Estimates, from a fitted model

The ML-estimated out-of-plane lattice constant of hexagonal F1 Li1 O3 Si1 Sr1 (P-6m2, #187) is 11.00 Angstrom (room temperature).